Estimates, from a fitted model

Columns: ML-estimated bandgap [eV]; ML-estimated mean atomic volume [Å³]; ML-estimated polycrystalline bulk modulus [GPa]; ML-estimated static dielectric constant; ML-estimated Debye temperature Θ_D [K]
AgCr0.8Y0.2O2 = 2.3 12.18 147 14.0 360
LuGa(CoO3)2 = 1.7 9.75 206 14.2 490
K11Tl6Cl29 = 3.1 28.5 14.4 8.4 150
Sb0.15Bi0.85TeI = 0.54 37.1 20.7 38.5 130
Zn(ClO3)2 = 6.9 14.31 20.9 6.1 270
LiRuO2 = 0.31 9.37 138 16.6 460
Sr0.2Ca0.8MgZnN2 = 2.5 13.53 106 16.7 520
Na2CuO2 = 1.7 12.76 64 8.8 410
Cu1.57Ag0.15Zn1.16Sn0.99Se4 = 1.0 23.3 58 12.4 240
Cu8SnS6 = 1.2 16.79 72 13.4 270
Er3MnGaS7 = 2.2 20.5 72 15.7 290
ScAgPt0.6Pd1.4O6 = 1.3 11.69 159 14.4 350
In3Sb0.9Ga0.1P2 = 0.8 27.7 62 14.3 260
EuTaO4 (C2/c) = 4.5 12.53 171 18.0 400
Cs2SnBr0.18Cl5.82 = 4.5 31.1 10.1 6.1 130
V4InSe8 = 0.18 20.5 79 16.6 260
Tb0.8Er3.2TiTe4O4 = 0.18 21.0 56 25.9 220
Sb0.2P0.8 = 0.45 21.3 36.5 17.8 280
Ga1.65Ag0.3S2.7 = 2.9 21.5 47.8 8.8 290
SrAg2Se4Ge = 1.4 25.3 40.6 13.2 180
SrSm2S4 = 2.8 24.5 65 15.8 280
SiH4 = 9.6 13.79 3.52 2.84 220
Ba0.01Sr0.99Tb2O4 = 5.1 14.92 120 18.9 400
CrPSe2.82Te0.18 = 0.9 22.4 35.1 13.4 220
Gd4GaYS9 = 2.5 22.0 75 17.9 280
Ho2NiPSe6 = 1.1 23.1 45.3 14.9 200
BeGa2Se3S = 3.2 21.5 55 9.0 310
Mg2CdIn2Te3Se3 = 1.9 30.3 32.1 9.9 180
Sr2Ge0.75Sn0.25Se2S2 = 2.5 26.7 37.0 11.0 230
BiSb(OI)2 = 1.9 24.4 33.6 37.7 150
Zn0.9Ge0.1Te = 1.8 28.4 46.5 11.3 220
ZnIn2Se3.1Te0.9 = 1.7 28.2 36.6 10.7 200